P2₁3 PtAl(111) on a P6₃mc InN(10-10) substrate | ML-r²SCAN+rVV10 (remark: this method failed a lab check) | W_sep: 2.9 J/m²